ML-r2SCANh, of the electrons alone, at long wavelengths predicts that NiMo2O7 in I41/amd has a birefringence Δn of 0.073.
ML-r2SCAN gives CaScPd2Ga2 in P-3m1 a density of states at the Fermi level of 0.559 per eV per atom.
ML-r2SCAN gives Ge2Mn12Mo3Zn in P-43m, #215 a reflectance at 650 nm of 58.9 %.
ML-r2SCAN + SOC gives O12Sb4SrTl2 in R-3, #148 a spin-splitting coefficient αVB of 0.0000 eV Å.
ML-r2SCAN+rVV10 predicts that a tetragonal Mn2Au (001)/tetragonal PdS (001) junction has an interface dipole of -1.44 eV.
ML-r2SCAN + SOC gives LaAlTe3 in Pm a spin-splitting energy ΔE (VB) of 5.15 meV.
ML-r2SCAN gives Sc5Mg4Co2 in Pbam an imaginary part of the dielectric constant due to interband transitions at 1 eV of 34.7.
ML-r2SCAN+U shifted to the HSE06 gap predicts that F8KTlZn2 in Cmmm, #65 has a direct absorption edge (α = 10 μm⁻¹) of 5.72 eV.